Surrogate-model predictions

With surrogate r²SCAN+rVV10, we obtain for Pm-3m HoTl(110) on P2/c Lu2WO6(100) (remark: this method failed a lab check: work of separation) a W_sep of 1.96 J/m². With surrogate r²SCAN+rVV10, we obtain for P63/mmc Be(10-11) on I-42d CuAlSe2(103) (remark: this method failed a lab check: work of separation) a W_sep of 1.31 J/m². With surrogate r²SCAN+rVV10, we obtain for BaHI (001) covered by Ti3InN (100) (remark: this method failed a lab check: work of separation) a W_sep of 0.43 J/m². With surrogate r²SCAN+rVV10, we obtain for ScAuSn (100) covered by Cu15Si4 (100) (remark: this method failed a lab check: work of separation) a W_sep of 2.22 J/m². Calculations on SnO2 (110) covered by VIr3 (110) with surrogate r²SCAN+rVV10 (remark: this method failed a lab check: work of separation) yield a W_sep of 1.98 J/m². Calculations on CuZn (110)/HfN (001) (rock salt structure) with surrogate r²SCAN+rVV10 (remark: this method has passed no lab check, and failed one on pairs that react) yield a W_sep of 2.49 J/m². Calculations on C2/m TiO(201) on Pnma LaInO3(100) with surrogate r²SCAN+rVV10 (remark: this method failed a lab check: work of separation) yield a W_sep of 2.51 J/m². With surrogate r²SCAN+rVV10, we obtain for PdTe (10-10) covered by Ti3Al (20-21) a W_sep of 2.82 J/m². With surrogate r²SCAN+rVV10, we obtain for Sr3SiO (010) covered by cubic La (100) (remark: this method failed a lab check: work of separation) a W_sep of 1.2 J/m². With surrogate r²SCAN+rVV10, we obtain for PbSe (100) covered by HfSi2 (001) (remark: this method failed a lab check: work of separation) a W_sep of 0.96 J/m². With surrogate r²SCAN+rVV10, we obtain for ScB12 (110) covered by ScAl3 (110) a W_sep of 3.68 J/m². Calculations on Mo2N (101) covered by ThGe (100) with surrogate r²SCAN+rVV10 yield a W_sep of 3.43 J/m². With surrogate r²SCAN+rVV10, we obtain for C2/m Ga2O3(100) on Fm-3m GeTe(100) a W_sep of 0.42 J/m². Calculations on P63/mmc Nd(0001) on Pnma NiSi(001) with surrogate r²SCAN+rVV10 yield a W_sep of 3.2 J/m². With surrogate r²SCAN+rVV10, we obtain for SnSe (100) (Pnma) covered by AlNbO4 (001) a W_sep of 0.32 J/m². Calculations on Pm-3m Ti3AlC(111) on R-3m HgIn(01-12) with surrogate r²SCAN+rVV10 yield a W_sep of 2.36 J/m². Calculations on Sn (110) covered by Co2B (101) with surrogate r²SCAN+rVV10 yield a W_sep of 2.8 J/m². With surrogate r²SCAN+rVV10, we obtain for CoAl (110)/TiO2-terminated BaTiO3 (001) (cubic perovskite structure) (remark: this method failed a lab check: a work of adhesion's change between two substrates) a W_sep of 1.84 J/m². With surrogate r²SCAN+rVV10, we obtain for Sr3V2O8 (01-12) covered by Re (10-10) (remark: this method failed a lab check: work of separation) a W_sep of 1.05 J/m². With surrogate r²SCAN+rVV10, we obtain for Ag2O (100) covered by Nb3Ge (100) (remark: this method failed a lab check: work of separation) a W_sep of 4.68 J/m². Calculations on Mo (110)/BN (110) (zinc blende structure) with surrogate r²SCAN+rVV10 (remark: this method failed its lab check) yield a W_sep of 2.7 J/m². With surrogate r²SCAN+rVV10, we obtain for PbBr2 (001) covered by PtO2 (100) a W_sep of 0.75 J/m². Calculations on TaNi3 (001) covered by FeCo (110) with surrogate r²SCAN+rVV10 yield a W_sep of 4.5 J/m². Calculations on Ca3SiO (100) covered by NdCd (110) with surrogate r²SCAN+rVV10 (remark: this method failed a lab check: work of separation) yield a W_sep of 1.3 J/m².